Surrogate-model predictions

When Ag_Mg-Nb_Mg in MgO is calculated with surrogate HSE06 (remark: shallow levels aren't counted), the transition level above valence band (+2/+1) is 2.98 eV.

When Mg_Si-V_Ge in zincblende Si₀.₅Ge₀.₅ (compositionally ordered alloy) is calculated with ML-predicted HSE06 (remark: shallow levels aren't counted), the transition level above valence band (0/-1) is 0.33 eV.

When V_C-mediated W_C diffusion in hexagonal CSi (#186) (4H, triply positive) is calculated with ML-estimated HSE06, the migration barrier is 4.66 eV.

We ran surrogate r2SCAN on Ge interstitial migration in orthorhombic N₂OSi₂ (#36) (orthorhombic, singly positive) and found that its migration barrier is 0.71 eV.